{"compound": "Mg1 Sn3 Sr1", "space_group": "I4mm, No. 107", "method": "ML-DFT-r2SCAN", "E_coh with spin-orbit coupling [eV/atom]": 2.84}
{"compound": "Au7 Bi1 Pu1 Rh5", "space_group": "R3m, No. 160", "method": "ML-DFT-r2SCAN", "E_coh with spin-orbit coupling [eV/atom]": 4.12}